Learned estimates of DFT results (not first-principles results).

ML-r2SCAN+rVV10 run on Sc6As5Te (10-1) surface (C2/m, No. 12) finished: work function = 3.89 eV
ML-HSE06 run on Cs2KPdF6 (I4/mmm, No. 139) finished: predicted band-gap energy = 2.79 eV